# ML estimates (not first-principles results)

| Formula | Method | Remark | Work of adhesion [J m⁻²] |
|---|---|---|---|
| stack of two La2GeI2 monolayers | ML-r2SCAN+rVV10 | this method failed a lab check | 0.197 |
| stack of two GaSiTe monolayers | ML-r2SCAN+rVV10 | this method failed a lab check | 0.255 |